# Machine-learning estimates for materials that may not exist

Li2Cu3F8 [No. 20]; ML-r²SCAN+U and HSE06; highest polar longitudinal frequency: 638 cm-1
Y6Sn3TeSe2 [No. 12]; ML-r²SCAN+rVV10; elastic constant (C33): 101 GPa
Ni3(BO3)2 [Pnnm]; ML-HSE06; birefringence: 0.051
Ag2ThP2 [No. 164]; ML-r²SCAN; electron mass (along c): 0.79 m_e